Estimates, from a fitted model

# ML-estimated mean atomic volume [Å³]; ML-estimated melting point [kelvins]
F14 Fe2 Mg1 Sr1 Zn2 = 12.6 1064
Fe2 O18 S6 Zn3 = 12.7 897
Al1 Eu1 Ga1 = 24 1287
Sm3As0.1Sb0.9Se3 = 28 2056
H12 K2 Ni1 O14 S2 = 10.3 654
CdH10C4Br4N2F6 = 13.7 424
Co1 Fe4 Lu1 = 13.9 1582
ZrAs1.5105In0.0795Se0.39 = 19.8 1731
Bi4 S9 Sr3 = 26 1277
Ba1 N2 O2 Te2 = 21 838
N12 Re1 Sc6 = 10.8 1967
Ba1 O13 W4 = 13.4 1355
Bi1 Cs3 F21 Rb6 Rh3 = 18.9 976
Ce1 Lu1 = 32 1254
In2 Pb4 S13 Sb4 = 25 939
Br1 Ga1 H6 O4 = 11.2 604
Li1 Nb2 O8 P1 = 12.1 1428
Cr2H34C14O4 = 8.8 340
BaYbTbCuO5 = 13.5 2027
Mg1 Si3 Sr2 = 25 1422
As6 Ba3 H6 In2 O18 = 14.3 1007
Lu1 Mg2 = 25 1151
KInC8Si8 (P4/mcc) = 12.2 2182
Cu1 Lu1 O8 Ta2 = 11.5 1813